# Machine-learning estimates for real and hypothetical materials (not calculations)

ML-r²SCAN predicts that tetragonal spinel Mn₂FeO₄ (remark: without LO-TO splitting) has a highest optical phonon frequency at Γ of 639 1/cm. ML-r²SCAN+rVV10 gives Ge₂Sb₂Se₇ in Cmcm (remark: without LO-TO splitting) a highest optical phonon frequency at Γ of 304 1/cm. ML-r²SCAN gives Ba₃Si₂Ge₃O₁₃ in C222₁ (remark: without LO-TO splitting) a highest optical phonon frequency at Γ of 1025 1/cm. ML-r²SCAN gives RaGaGeH in P3m1 (remark: without LO-TO splitting) a highest optical phonon frequency at Γ of 1272 1/cm. ML-r²SCAN+U predicts that CaMnSnO4 in Pnma (remark: without LO-TO splitting) has a highest optical phonon frequency at Γ of 678 1/cm. ML-r²SCAN predicts that Fe₂Re₃Sb₄Pd₅ in P1 (remark: without LO-TO splitting) has a highest optical phonon frequency at Γ of 261 1/cm. ML-r²SCAN gives SrSm6Ga2Cu4Pb2O21 in Pmma (remark: without LO-TO splitting) a highest optical phonon frequency at Γ of 693 1/cm. ML-r²SCAN+U predicts that Fr₂LiMn₃F₁₂ in R3̄ (remark: without LO-TO splitting) has a highest optical phonon frequency at Γ of 617 1/cm. ML-r²SCAN gives Ca2ZnAs2 in Cmc21 (remark: without LO-TO splitting) a highest optical phonon frequency at Γ of 251 1/cm. ML-r²SCAN gives NaAsTeO₅ in P1̄ (remark: without LO-TO splitting) a highest optical phonon frequency at Γ of 900 1/cm. ML-r²SCAN predicts that Zr₃Ge in Pm3̄n (remark: without LO-TO splitting) has a highest optical phonon frequency at Γ of 203 1/cm. ML-r²SCAN gives Sr6Y4Te7As6O41 in P-1 (remark: without LO-TO splitting) a highest optical phonon frequency at Γ of 899 1/cm. ML-PBEsol+U gives PbCrO4 in I41/amd (remark: without LO-TO splitting) a highest optical phonon frequency at Γ of 909 1/cm. ML-r²SCAN+U gives Lu₃CuO₆ in C222 (remark: without LO-TO splitting) a highest optical phonon frequency at Γ of 645 1/cm. ML-r²SCAN+rVV10 predicts that C₁₂H₁₂N₄NiO₄ in Fddd (remark: without LO-TO splitting) has a highest optical phonon frequency at Γ of 3351 1/cm. ML-r²SCAN gives MgZr in Pm-3m (remark: without LO-TO splitting) a highest optical phonon frequency at Γ of 220 1/cm. ML-r²SCANh gives SnAsSe₅ in P1 (remark: without LO-TO splitting) a highest optical phonon frequency at Γ of 296 1/cm. ML-r²SCAN predicts that Ca₂Sn₇GeSe₁₈ in P3̄m1 (remark: without LO-TO splitting) has a highest optical phonon frequency at Γ of 266 1/cm. ML-r²SCAN gives Rb₃V₃O₈ in P3̄m1 (remark: without LO-TO splitting) a highest optical phonon frequency at Γ of 955 1/cm. ML-r²SCAN gives Ba3PbH2 in Cmcm (remark: without LO-TO splitting) a highest optical phonon frequency at Γ of 967 1/cm. ML-r²SCAN+U predicts that Cr₄ClF₁₁ in P1 (remark: without LO-TO splitting) has a highest optical phonon frequency at Γ of 627 1/cm. ML-HSE gives NaDyW₂O₈ in P321 (remark: without LO-TO splitting) a highest optical phonon frequency at Γ of 971 1/cm. ML-r²SCAN predicts that Sc₄Ga₂O₉ in Pm (remark: without LO-TO splitting) has a highest optical phonon frequency at Γ of 765 1/cm. ML-r²SCAN gives Ba₃Sr₂CaF₁₂ in P1̄ (remark: without LO-TO splitting) a highest optical phonon frequency at Γ of 382 1/cm.